Calculated results with some random noise added

Within approximate HSE06 hybrid DFT, a fluorine atom occupying an oxygen lattice site next to a germanium atom occupying an yttrium lattice site (F_O–Ge_Y) in cubic Y2O3 (space group Ia-3, no. 206) (remark: some electrons of F_O–Ge_Y(-4) may be the host's own; the host may rearrange around F_O–Ge_Y(-4)) is found to have a (4-/2-) CTL above the VBM of 5.32 eV.
Substitutional tin next to nitrogen at an interstitial site (Sn_Si–N_i) in Si was studied in approximate HSE06 hybrid DFT, where its (0/+) CTL above the VBM equals 0.87 eV.
A gallium atom occupying an aluminum lattice site next to a magnesium atom occupying an aluminum lattice site (Ga_Al–Mg_Al) in α-Al2O3 (space group R-3c, no. 167) was studied in approximate HSE06 hybrid DFT (remark: some electrons of Ga_Al–Mg_Al(-3) may be the host's own), where its (3-/-) CTL above the VBM equals 7.82 eV.
A fluorine atom occupying an oxygen lattice site next to an yttrium atom occupying a zirconium lattice site (F_O–Y_Zr) in m-ZrO2 was studied in approximate HSE06 hybrid DFT, where its (0/+) CTL above the VBM equals 0.49 eV.
Within approximate HSE06 hybrid DFT, a scandium atom occupying a silicon lattice site next to oxygen at an interstitial site (Sc_Si–O_i) in 4H-SiC is found to have a (0/+) CTL above the VBM of 0.53 eV.
Within approximate HSE06 hybrid DFT, a carbon atom occupying a nitrogen lattice site next to a missing oxygen atom (C_N–V_O) in sinoite (Si2N2O) is found to have a (0/+) CTL above the VBM of 1.48 eV.
Within approximate HSE06 hybrid DFT, Sr on Hf's site next to interstitial Cu in monoclinic HfO2 (space group P21/c) is found to have a (+/2+) CTL above the VBM of 1.02 eV.
Within approximate HSE06 hybrid DFT, substitutional indium next to substitutional sulfur (In_Ge–S_Ge) in Ge is found to have a (0/+) CTL above the VBM of 0.78 eV.
A titanium atom occupying an aluminum lattice site (Ti_Al) in AlN was studied in approximate HSE06 hybrid DFT, where its (0/+) CTL above the VBM equals 3.65 eV.
Within approximate HSE06 hybrid DFT, a tungsten atom occupying an indium lattice site next to a zirconium atom occupying an indium lattice site (W_In–Zr_In) in c-In2O3 is found to have a (3+/4+) CTL above the VBM of 2.55 eV.
Within approximate HSE06 hybrid DFT, Ge on Ga's site next to N on O's site in beta-Ga2O3 (space group C2/m) (remark: the host may rearrange around Ge_Ga–N_O(+3)) is found to have a (2+/3+) CTL above the VBM of 1.04 eV.
A lithium atom occupying a zinc lattice site next to antisite zinc on the gallium sublattice (Li_Zn–Zn_Ga) in InGaZnO4 (space group P2/m, no. 10) (ordered mixed crystal) was studied in approximate HSE06 hybrid DFT, where its (2-/-) CTL above the VBM equals 1.38 eV.
Within approximate HSE06 hybrid DFT, an arsenic atom occupying a silicon lattice site next to an antimony atom occupying a silicon lattice site (As_Si–Sb_Si) in zinc-blende SiGe (ordered mixed crystal) is found to have a (+/2+) CTL above the VBM of 1.25 eV.
Within approximate HSE06 hybrid DFT, a silicon atom occupying a scandium lattice site next to hydrogen at an interstitial site (Si_Sc–H_i) in cubic Sc2O3 (space group Ia-3, no. 206) is found to have a (0/2+) CTL above the VBM of 4.1 eV.
Within approximate HSE06 hybrid DFT, a gallium atom occupying a tin lattice site next to a gallium atom occupying a tin lattice site (Ga_Sn–Ga_Sn) in tetragonal rutile SnO2 is found to have a (-/0) CTL above the VBM of 0.77 eV.
N on O's site next to Si on Hf's site in HfZrO4 (space group Pc) (an ordered alloy) was studied in approximate HSE06 hybrid DFT, where its (2+/3+) CTL above the VBM equals 2.18 eV.
Within approximate HSE06 hybrid DFT, a carbon atom occupying an oxygen lattice site next to a phosphorus atom occupying a silicon lattice site (C_O–P_Si) in α-quartz SiO2 (space group P3221, no. 154) (remark: C_O–P_Si(-1) is lower with its parts further apart) is found to have a (-/0) CTL above the VBM of 5.26 eV.
Within approximate HSE06 hybrid DFT, a missing nitrogen atom (V_N) in β-Si3N4 is found to have a (3-/2-) CTL above the VBM of 5.82 eV.
Within approximate HSE06 hybrid DFT, substitutional sulfur next to substitutional tin (S_C–Sn_C) in diamond (C) (remark: S_C–Sn_C(0) has rearranged away from the named sites; the host may rearrange around S_C–Sn_C(0); S_C–Sn_C(0) may not be converged; S_C–Sn_C(-1) has rearranged away from the named sites; the host may rearrange around S_C–Sn_C(-1); S_C–Sn_C(-1) may not be converged) is found to have a (-/0) CTL above the VBM of 3.32 eV.
Within approximate HSE06 hybrid DFT, a lithium atom occupying a gallium lattice site next to a zinc atom occupying a gallium lattice site (Li_Ga–Zn_Ga) in GaN (remark: the host may rearrange around Li_Ga–Zn_Ga(+1); a lower state of Li_Ga–Zn_Ga(+1) may be missing; the host may rearrange around Li_Ga–Zn_Ga(0)) is found to have a (0/+) CTL above the VBM of 0.54 eV.
Within approximate HSE06 hybrid DFT, a boron atom occupying a magnesium lattice site (B_Mg) in MgO is found to have a (-/0) CTL above the VBM of 6.09 eV.
Within approximate HSE06 hybrid DFT, a silicon atom occupying a zinc lattice site next to a missing zinc atom (Si_Zn–V_Zn) in ZnO is found to have a (0/+) CTL above the VBM of 0.7 eV.
N on O's site next to a vacancy of Al in rhombohedral LaAlO3 (space group R-3c) was studied in approximate HSE06 hybrid DFT, where its (4-/3-) CTL above the VBM equals 2.73 eV.
Within approximate HSE06 hybrid DFT, a boron atom occupying a beryllium lattice site next to a missing beryllium atom (B_Be–V_Be) in wurtzite BeO (space group P63mc, no. 186) is found to have a (-/0) CTL above the VBM of 2.24 eV.
The fluorine self-interstitial next to the fluorine self-interstitial (F_i–F_i) in cubic CaF2 was studied in approximate HSE06 hybrid DFT, where its (2-/-) CTL above the VBM equals 1.77 eV.
Within approximate HSE06 hybrid DFT, a phosphorus atom occupying a silicon lattice site next to hydrogen at an interstitial site (P_Si–H_i) in HfSiO4 (space group I41/amd, no. 141) is found to have a (2-/0) CTL above the VBM of 5.94 eV.
Within approximate HSE06 hybrid DFT, an aluminum atom occupying a titanium lattice site next to a missing strontium atom (Al_Ti–V_Sr) in tetragonal SrTiO3 (space group I4/mcm, no. 140) (remark: sensitive to the host's soft mode; the perfect host can distort, which the reference lacks; the host may rearrange around Al_Ti–v_Sr(0)) is found to have a (3-/0) CTL above the VBM of 0.72 eV.
Within approximate HSE06 hybrid DFT, an aluminum atom occupying a boron lattice site next to a carbon atom occupying a boron lattice site (Al_B–C_B) in h-BN (space group P63/mmc, no. 194) is found to have a (-/0) CTL above the VBM of 5.54 eV.